Machine-learning estimates, not calculations

Task: estimate the ML-estimated HSE result for a pair made of Si incorporated on the O sublattice and Zn incorporated on the Y sublattice in C-type Y2O3.
Answer: association energy ((Si_{O}–Zn_{Y})′ formed from Si_{O}^{×} + Zn_{Y}′, energy cost of separating the pair) 1.79 eV

Q: What does ML-HSE give for Fe on C's site next to P on C's site in 4H-SiC (P63mc)?
A: The association energy ((Fe_{C}–P_{C})′ formed from Fe_{C}′′ + P_{C}^{•}, energy cost of separating the pair) is 0.76 eV.

Q: What does estimated HSE give for a pair made of Be incorporated on the Si sublattice and the Li interstitial in α-quartz SiO2?
A: The association energy ((Be_{Si}–Li_{i})^{×} formed from Be_{Si}′ + Li_{i}^{•}, energy cost of separating the pair) is 1.85 eV.

Task: estimate the estimated HSE result for a vacancy of Hf next to interstitial N in monoclinic HfO2 (P21/c) (remark: shallow levels aren't counted).
Answer: ε(+1/+3) − E_v 0.93 eV